Estimated by a model fitted to DFT

compound & space group & case & theory & remark & result \\
\hline
2H-MoS$_{2}$ & - & (F$_\text{i}$–N$_\text{S}$) defect complex & ML-DFT-HSE06 & shallow levels aren't counted & E(−/2−) - E$_{VBM}$ 0.71 eV \\
4H-SiC & P6$_{3}$mc, no. 186 & (K$_\text{i}$–Sc$_\text{Si}$) defect complex & ML-estimated DFT-HSE06 & - & E$_{b}$ (Fermi level in the middle of the gap, > 0 is attractive) 0.81 eV \\
wurtzite BeO & - & Cr interstitial migration, neutral & surrogate DFT-r2SCAN & - & migration barrier 1.44 eV \\
zinc-blende GaP & - & B interstitial migration, neutral & surrogate DFT-HSE06 & - & migration barrier 0.96 eV \\
bixbyite In$_{2}$O$_{3}$ & - & (Ti$_\text{In}$–Be$_\text{In}$) defect complex & ML-predicted DFT-HSE06 & shallow levels aren't counted & E(+/0) - E$_{VBM}$ 0.86 eV \\
Ge-I & - & (V$_\text{Ge}$–Cl$_\text{Ge}$) defect complex & ML-predicted DFT-HSE06 & - & E$_{b}$ (Cl$_\text{Ge}^{2+}$ + V$_\text{Ge}^{-}$ -> (Cl$_\text{Ge}$–V$_\text{Ge}$)$^{+}$, > 0 is attractive) 3.04 eV \\
fluorite CaF$_{2}$ & - & (F$_\text{i}$–Ba$_\text{Ca}$) defect complex & ML-estimated DFT-HSE06 & - & E$_{b}$ (Ba$_\text{Ca}^{0}$ + F$_\text{i}^{-}$ -> (Ba$_\text{Ca}$–F$_\text{i}$)$^{-}$, > 0 is attractive) 0.38 eV \\
alpha-quartz SiO$_{2}$ & P3$_{2}$21, no. 154 & (Zn$_\text{Si}$–Ag$_\text{Si}$) defect complex & estimated DFT-HSE06 & shallow levels aren't counted & E$_{CBM}$ - E(+/0) 7.12 eV \\
Si-I & - & (Ni$_\text{i}$–Ni$_\text{i}$) defect complex & estimated DFT-HSE06 & - & E$_{b}$ (neutral defects, > 0 is attractive) 0.12 eV \\
MgO & Fm-3m & La on Mg's site next to interstitial Be & ML-DFT-HSE06 & - & E$_{b}$ (La$_\text{Mg}^{+}$ + Be$_\text{i}^{2+}$ -> (La$_\text{Mg}$–Be$_\text{i}$)$^{3+}$, > 0 is attractive) -0.88 eV \\
baddeleyite-type HfO$_{2}$ & - & (N$_\text{i}$–Ba$_\text{Hf}$) defect complex & ML-DFT-HSE06 & - & E$_{b}$ (Ba$_\text{Hf}^{2-}$ + N$_\text{i}^{2+}$ -> (Ba$_\text{Hf}$–N$_\text{i}$)$^{0}$, > 0 is attractive) 1.86 eV \\
rhombohedral LaAlO$_{3}$ & R$\bar{3}$c, no. 167 & (C$_\text{La}$–B$_\text{La}$) defect complex & ML-DFT-HSE06 & shallow levels aren't counted & E(2+/+) - E$_{VBM}$ 0.62 eV \\
beta-Ga$_{2}$O$_{3}$ & - & (In$_\text{Ga}$–B$_\text{Ga}$) defect complex & ML-DFT-HSE06 & - & E$_{b}$ (Fermi level at the host's own trapped hole's level, > 0 is attractive) 0.16 eV \\
ZB GaAs & - & (W$_\text{Ga}$–Si$_\text{Ga}$) defect complex & ML-DFT-HSE06 & shallow levels aren't counted & E(2+/+) - E$_{VBM}$ 0.75 eV \\
bixbyite Y$_{2}$O$_{3}$ & - & diffusion of Y-site P via Y vacancies, -1 charge state & ML-DFT-r2SCAN & - & migration barrier 3.06 eV \\
alpha-Al2O3 & R-3c & K on Al's site next to interstitial Cu & estimated DFT-HSE06 & - & E$_{b}$ (K$_\text{Al}^{2-}$ + Cu$_\text{i}^{2+}$ -> (K$_\text{Al}$–Cu$_\text{i}$)$^{0}$, > 0 is attractive) 2.19 eV \\
orthorhombic Si$_{2}$N$_{2}$O & - & F interstitial migration, +1 charge state & ML-estimated DFT-r2SCAN & - & migration barrier 1.42 eV \\
tetragonal ZrO$_{2}$ & - & W interstitial migration, +1 charge state & ML-predicted DFT-r2SCAN & - & migration barrier 2.02 eV \\
diamond (C) & - & (Sb$_\text{C}$–Ru$_\text{C}$) defect complex & estimated DFT-HSE06 & shallow levels aren't counted & E(+/0) - E$_{VBM}$ 2.77 eV \\
hexagonal La$_{2}$O$_{3}$ & - & (Cd$_\text{La}$–C$_\text{La}$) defect complex & ML-predicted DFT-HSE06 & shallow levels aren't counted & E(4−/5−) - E$_{VBM}$ 4.5 eV \\
wurtzite ZnO & P63mc & C on O's site next to S on O's site & estimated DFT-HSE06 & - & E$_{b}$ (neutral defects, > 0 is attractive) 0.44 eV \\
wurtzite GaN & P63mc & La on Ga's site next to Ta on Ga's site & ML-predicted DFT-HSE06 & - & E$_{b}$ (La$_\text{Ga}^{0}$ + Ta$_\text{Ga}^{0}$ -> (La$_\text{Ga}$–Ta$_\text{Ga}$)$^{0}$, > 0 is attractive) 0.29 eV \\
zircon-type ZrSiO$_{4}$ & - & (S$_\text{O}$–P$_\text{Si}$) defect complex & estimated DFT-HSE06 & shallow levels aren't counted & E(+/−) - E$_{VBM}$ 5.34 eV \\
beta-Si3N4 & P63/m & interstitial C next to interstitial Cr & ML-DFT-HSE06 & shallow levels aren't counted & E(−/2−) - E$_{VBM}$ 4.85 eV \\
wurtzite AlN & P63mc & Cd on Al's site next to Ti on Al's site & surrogate DFT-HSE06 & - & E$_{b}$ (Cd$_\text{Al}^{0}$ + Ti$_\text{Al}^{+}$ -> (Cd$_\text{Al}$–Ti$_\text{Al}$)$^{+}$, > 0 is attractive) 0.2 eV \\
ordered zinc-blende Si$_{0.5}$Ge$_{0.5}$ & - & vanadium interstitial migration, +3 charge state & surrogate DFT-r2SCAN & - & migration barrier 1.26 eV \\
HfSiO4 & I41/amd & As on O's site next to P on Si's site & surrogate DFT-HSE06 & - & E$_{b}$ (neutral defects, > 0 is attractive) 4.92 eV \\
ordered Hf$_{0.5}$Zr$_{0.5}$O$_{2}$ & Pc, no. 7 & (W$_\text{Zr}$–Mg$_\text{Zr}$) defect complex, an ordered alloy & surrogate DFT-HSE06 & shallow levels aren't counted & E(3+/2+) - E$_{VBM}$ 0.48 eV \\